Properties predicted by machine learning for possibly hypothetical materials (not simulated directly).

crystal & symmetry & method & imaginary part of the dielectric constant due to interband transitions at 1.5 eV \\
\hline
Ca2Ir3Pt & P-1 & ML-r²SCAN & 40 \\
Cu$_{4}$Ge$_{3}$La$_{2}$Zn & P$\bar{4}$m2, #115 & ML-r²SCAN & 16 \\
HfCrNiN & P-3m1 & ML-r²SCAN & 27 \\
Al$_{4}$Ce$_{2}$Ga$_{3}$Ge & P$\bar{4}$m2, #115 & ML-r²SCAN & 32 \\